# Neural-network predictions for real and hypothetical materials

ML-r2SCAN and r2SCAN+rVV10 run on ZrCu4Te4 (P1) finished: ε_s = 12.9
ML-DFT-r2SCAN run on TiCd3O5 (P21) finished: ε_s = 16.6
ML-r2SCAN+U, with HSE06's ε∞ run on VAs2O7 (P21) finished: ε_s = 12.0
ML-r2SCAN and r2SCAN+rVV10 run on Ag2Ba5Te3S15 (P2/c) finished: ε_s = 15.9
ML-r2SCAN+U and HSE06 run on BaCoO2 (P3121) finished: ε_s = 13.2
ML-r2SCAN and r2SCAN+rVV10 run on As2Te2Se (R3m) finished: ε_s = 193
ML-DFT-r2SCAN run on Ca3MoO6 (R-3) finished: ε_s = 15.0
ML-DFT-r2SCAN run on ordered Ba0.5Sr0.5RaO4 (C2) finished: ε_s = 14.7